Surrogate-model predictions

{"formula": "monoclinic HfO2", "sg": "P21/c", "case": "Na occupying one Hf site paired with B occupying one Hf site at nearest-neighbour distance", "xc": "ML-HSE06", "binding energy for all-neutral constituents [eV]": 1.73}
{"formula": "β-Ga2O3", "case": "S_O-F_i pair", "xc": "ML-predicted HSE06", "remark": "shallow levels aren't counted", "transition level above valence band (+1/-1) [eV]": 2.38}
{"formula": "zinc-blende GaAs", "case": "sodium in place of one gallium atom beside a magnesium atom occupying a gallium site", "xc": "ML-estimated HSE06", "binding energy (positive if they attract) (Fermi level at the conduction band's bottom) [eV]": -0.6}
{"formula": "3C-SiC", "case": "As on C moving with a neighbouring V_C carrying total charge +3", "xc": "estimated HSE06", "migration energy [eV]": 6.54}
{"formula": "quartz-type GeO2", "case": "interstitial Mn atom immediately neighbouring Ga on the Ge sublattice", "xc": "ML-predicted HSE06", "remark": "shallow levels aren't counted", "ε(+2/+1) above the valence band maximum [eV]": 0.22}
{"formula": "α-Al2O3", "case": "1NN complex of As substituting for Al with the Ca-on-Al substitution", "xc": "ML-HSE06", "binding energy in the neutral charge state [eV]": 3.5}
{"formula": "bulk hexagonal BN", "case": "Al_B substitution next to interstitial copper", "xc": "estimated HSE06", "binding energy (positive if they attract) (Fermi level at mid-gap) [eV]": 0.62}
{"formula": "baddeleyite (ZrO2)", "case": "single Ba atom replacing Zr as a nearest neighbour of Si occupying one Zr site", "xc": "surrogate HSE06", "binding energy (positive if they attract) (Fermi level at mid-gap) [eV]": 1.19}
{"formula": "HfZrO4", "sg": "Pc", "case": "Zn replacing a Hf atom paired with the Hf vacancy, an ordered alloy", "xc": "ML-predicted HSE06", "charge-conserving binding energy for Zn_Hf(0) + v_Hf(0) → Zn_Hf–v_Hf(0) [eV]": 1.4}
{"formula": "silicon", "case": "Fe_i defect directly beside Se at a site normally held by Si", "xc": "estimated HSE06", "binding energy when E_F lies at the conduction band's bottom [eV]": 0.57}
{"formula": "rutile TiO2", "case": "nearest-neighbor pair of substitutional Ta on the Ti sublattice and Ga on the Ti site", "xc": "ML-predicted HSE06", "defect-pair binding energy for Ga_Ti(-1) + Ta_Ti(0) → Ga_Ti–Ta_Ti(-1) [eV]": 0.07}
{"formula": "zinc-blende SiGe", "sg": "F-43m", "case": "As_Si substitutional defect in the first coordination shell of a single Ni interstitial, an ordered alloy", "xc": "surrogate HSE06", "fixed-charge binding energy (q = +1) [eV]": 0.01}
{"formula": "rock-salt MgO", "case": "Li_Mg substitution paired with Y substituting for Mg", "xc": "ML-estimated HSE06", "binding energy (positive if they attract) (between neutral defects) [eV]": 6.63}
{"formula": "InGaZnO4", "sg": "P2/m", "case": "Al_In-O_i pair, an ordered alloy", "xc": "ML-HSE06", "remark": "shallow levels aren't counted", "transition level above valence band (+1/0) [eV]": 0.89}
{"formula": "SiO2", "sg": "P3221", "case": "migration of interstitial Al, α-quartz, charge -1", "xc": "surrogate r2SCAN", "long-range migration barrier [eV]": 1.47}
{"formula": "zinc-blende InP", "sg": "F-43m", "case": "extra, interstitial H atom beside Zr at an In site", "xc": "ML-HSE06", "binding energy when E_F lies at mid-gap [eV]": -0.23}